ML estimates for known or invented materials (not first-principles results).

tetragonal NbZn₆In₈S (P4/mmm); ML-r2SCAN; interband ε2 at 1 eV: 70
MnBe4Co3Ir8 (P4/mmm); ML-r2SCAN; interband ε2 at 1 eV: 37.8
hexagonal LaPd₂Bi (P6₃/mmc); ML-r2SCAN; interband ε2 at 1 eV: 21.9
tetragonal Ta₆Ni₁₁PtRh₃ (P4/mmm); ML-r2SCAN; interband ε2 at 1 eV: 37.4
tetragonal VRh₂Pt (P4/mmm); ML-r2SCAN; interband ε2 at 1 eV: 57
tetragonal Ba₅Pu₃ (I4/mcm); ML-r2SCAN; interband ε2 at 1 eV: 31.3
trigonal Rh₅Te₈ (P3̄m1); ML-r2SCAN; interband ε2 at 1 eV: 30.5
SrNiPdGe2 (I41/amd); ML-r2SCAN; interband ε2 at 1 eV: 17.4
cubic ZnBi (Fm3̄m); ML-r²SCAN+rVV10; interband ε2 at 1 eV: 16.7
NbRhZn (P63/mmc); ML-r2SCAN; interband ε2 at 1 eV: 33.1
orthorhombic Ca₆Si₂Ba (Immm); ML-r2SCAN; interband ε2 at 1 eV: 17.6
trigonal CeIn₂Cu₉Ge₃ (P3̄m1); ML-r2SCAN; interband ε2 at 1 eV: 48.0
tetragonal BaMnAuF₂ (I4mm); ML-r²SCAN+rVV10; interband ε2 at 1 eV: 3.17
orthorhombic Mg₃In₇GaNiSn₂ (Cmmm); ML-r2SCAN; interband ε2 at 1 eV: 71
orthorhombic CaAg₂In₅ (Immm); ML-r2SCAN; interband ε2 at 1 eV: 58
orthorhombic Zr₅AgPb₃ (Pmn2₁); ML-r2SCAN; interband ε2 at 1 eV: 27.0